According to ML-r²SCAN, Ca4Mg (space group I4/m) has a predicted E_g of 0.00 eV. According to ML-r²SCAN, Zn18Ga2Si4Pt3Au7 (space group C2/m) has a predicted E_g of 0.00 eV.